Formula, Symmetry, System, Theory, Remark, Result
amorphous Hf45Nb44Al5La6 oxide, -, -, ML-r2SCAN+rVV10, a learned potential made the glass, formation energy E_f -3.31 eV per atom
Al3TlIn12As16 (aluminum thallium indium arsenide), "P21, #4", -, ML-r²SCAN, -, electronic part of the relative permittivity (εel) 12.0
a-Zr0.7Si0.3O2/Ge7Sn interface, -, -, ML-r2SCAN with hybrid band edges, a learned potential made the glass; this method failed a lab check, conduction-band offset ΔEc (Zr0.7Si0.3O2 minus Ge7Sn) 2.98 eV
Zr2FeN (zirconium iron nitride), "Ia-3d, #230", (100) slab, ML-r²SCAN, -, WF 3.30 eV
Li2Be4InGa4Te11, "C2/c, #15", -, ML-r2SCAN+rVV10, -, "average LTC at 300 K excluding isotope scattering, from r2SCAN Boltzmann transport calculations 1.82 W/m·K"
"a-Hf–Mg–La–O (27.6 at.% Hf, 7.2 at.% Mg, 1.1 at.% La and 64.1 at.% O)", -, -, ML-r2SCAN+rVV10, a learned potential made the glass, mass density 8.55 g/cm3
tellurium in tantalum at 700 K, -, -, ML-r²SCAN, -, ΔG_seg (bulk → GB) -0.94 eV
Y-Rh-In compound Y2Rh3In, "P-3m1, #164", -, ML-r²SCAN, -, K0 134 GPa
TlCaB5O10, P21/c, -, ML-r²SCAN, without LO-TO splitting, highest phonon wavenumber at q = 0 (without LO–TO splitting) 1448 cm⁻¹
NaCdVO4 (sodium cadmium vanadium oxide), "P21/c, #14", -, ML-r2SCAN+U, -, predicted band gap 3.59 eV
InAs1−xPx (x = 0.25)/AlP1−xSbx (x = 0.1875) heterostructure (substrate: InP(001)), -, -, ML-HSE06 with spin–orbit coupling, this method failed a lab check, conduction band offset Ec(AlP0.8125Sb0.1875) − Ec(InAs0.75P0.25) 0.40 eV
(CO)F·4HF, Cc, (141) surface, ML-r2SCAN+rVV10, -, surface energy per unit area 0.18 J m-2